# Predictions of a model fitted to DFT for possibly hypothetical materials

According to ML-r2SCAN, amorphous Si82Te18 oxide (remark: a learned potential made the glass) has a static dielectric constant ε0 of 5.24. According to ML-r2SCAN, amorphous Hf17Si13Y7O47.9N15.1 (remark: a learned potential made the glass) has a static dielectric constant ε0 of 15.0. At the ML-r2SCAN level, amorphous Bi25Ta6.9Sr6.6O61.5 (remark: a learned potential made the glass) shows a static dielectric constant ε0 of 22.6. At the ML-r2SCAN level, amorphous Zn68Zr32 oxide (remark: a learned potential made the glass) shows a static dielectric constant ε0 of 17.4. At the ML-r2SCAN level, amorphous Hf14.6Ta9.5Ti4.8Si2.9O68.3 (remark: a learned potential made the glass) shows a static dielectric constant ε0 of 17.5. At the ML-r2SCAN level, amorphous Ga3Sb3Te4 (remark: a learned potential made the glass) shows a static dielectric constant ε0 of 25.3. According to ML-r2SCAN, SiO2-B2O3-ZrO2 glass (26.6 mol% B2O3 and 12.7 mol% ZrO2, balance SiO2) (remark: a learned potential made the glass) has a static dielectric constant ε0 of 4.54. According to ML-r2SCAN, amorphous Ta23.5B7O69.4 (remark: a learned potential made the glass) has a static dielectric constant ε0 of 15.3. According to ML-r2SCAN, Al2O3-P2O5-Ta2O5 glass (19 mol% P2O5 and 10 mol% Ta2O5, balance Al2O3) (remark: a learned potential made the glass) has a static dielectric constant ε0 of 7.7. At the ML-r2SCAN level, amorphous Hf10.6Lu9.8Al8.7Si7.3O63.6 (remark: a learned potential made the glass) shows a static dielectric constant ε0 of 11.8. According to ML-r2SCAN, amorphous Zr27.9Al4.9Ba2.1O65.2 (remark: a learned potential made the glass) has a static dielectric constant ε0 of 20.8. At the ML-r2SCAN level, amorphous Al39.1Y2.1O52.9N5.9 (remark: a learned potential made the glass) shows a static dielectric constant ε0 of 9.2. At the ML-r2SCAN level, amorphous Zr19.8B9Al7.2O64 (remark: a learned potential made the glass) shows a static dielectric constant ε0 of 15.4. At the ML-r2SCAN level, amorphous Ta23.6Mg6.7Al1.6O68.1 (remark: a learned potential made the glass) shows a static dielectric constant ε0 of 16.6. According to ML-r2SCAN, amorphous Si29.4B4.8O65.9 (remark: a learned potential made the glass) has a static dielectric constant ε0 of 3.68. At the ML-r2SCAN level, amorphous germanium-selenium-sulfur (29 at.% Ge, 52 at.% Se and 19 at.% S) (remark: a learned potential made the glass) shows a static dielectric constant ε0 of 7.08. At the ML-r2SCAN level, amorphous Si37.3Ca2.4O27.2N33.2 (remark: a learned potential made the glass) shows a static dielectric constant ε0 of 7.08. At the ML-r2SCAN level, amorphous Ni96La4 oxide (remark: a learned potential made the glass) shows a static dielectric constant ε0 of 13.3. At the ML-r2SCAN level, amorphous gallium-tellurium-sulfur (5 at.% Ga, 33 at.% Te and 62 at.% S) (remark: a learned potential made the glass) shows a static dielectric constant ε0 of 15.8. At the ML-r2SCAN level, amorphous Te16.2Sc12.1La8.5O63.2 (remark: a learned potential made the glass) shows a static dielectric constant ε0 of 18.3. At the ML-r2SCAN level, amorphous Si67Zn26B7 oxide (remark: a learned potential made the glass) shows a static dielectric constant ε0 of 5.29. At the ML-r2SCAN level, amorphous Y15.2B12.8Al12O60 (remark: a learned potential made the glass) shows a static dielectric constant ε0 of 10.9. According to ML-r2SCAN, amorphous tin-tellurium-selenium (41 at.% Sn, 30 at.% Te and 29 at.% Se) (remark: a learned potential made the glass) has a static dielectric constant ε0 of 36.8. At the ML-r2SCAN level, amorphous Si16Ta10.4La6.2O67.4 (remark: a learned potential made the glass) shows a static dielectric constant ε0 of 10.7.